Properties predicted by machine learning for materials that may not exist (not simulated directly):

β-Al1.5Ga0.5O3/β-Al0.75In0.25GaO3 on β-Ga2O3(001); an ML model of a dielectric-dependent hybrid + spin-orbit coupling (remark: this method failed a lab check); VBO (β-Al₁.₅Ga₀.₅O₃ relative to β-Al₀.₇₅In₀.₂₅GaO₃): -0.24 eV